Machine-learning estimates, not calculations

[estimated HSE06] zinc-blende GaSb (F-43m), Sn_Ga-V_Sb pair: binding energy (positive if they attract) (Sn_Ga(+1) + v_Sb(+1) → Sn_Ga–v_Sb(+2)) = 0.51 eV
[ML-predicted HSE06] zinc-blende BAs, first-neighbour pair formed by Ga at a site normally held by B and substitutional Ta on the B site: charge-conserving binding energy for Ga_B(0) + Ta_B(+1) → Ga_B–Ta_B(+1) = 0.07 eV
[ML-predicted HSE06] monoclinic HfO2, hafnium vacancy next to a copper atom at an interstitial site: binding energy in the neutral charge state = 6.87 eV
[ML-HSE06] monoclinic ZrO2 (P21/c), nearest-neighbour configuration of W on the Zr sublattice and the In-on-Zr substitution (remark: shallow levels aren't counted): transition level above valence band (+1/0) = 3.17 eV